Crystal & Symmetry & Theory & Remark & Result \\
\hline
Ni(001) on Mg2SiO4(100) (olivine structure) & - & ML-r²SCAN+rVV10 & this method failed a lab check & Young's contact angle 125 ° \\
trigonal CaMg$_{2}$Se$_{3}$ & P$\bar{3}$m1 & ML-r²SCAN & - & clamped-ion polarisability 19.8 Å³ per formula unit \\
tetragonal YPd$_{2}$CuC & P4/mmm & ML-r²SCAN & - & elastic constant C$_{44}$ 32.8 GPa \\
LaNbSe4 & C2/c & ML-r²SCAN & - & ω$_{LO}$,max at Γ 318 1/cm \\